{"compound": "MgCuP", "space_group": "Pnma", "system": "Y on P's site, in the growth that favours it most", "method": "ML-r²SCAN with HSE06 band edges", "remark": "further charges may be stable", "formation energy with Fermi level at valence band top (charge -1) [eV]": 4.91}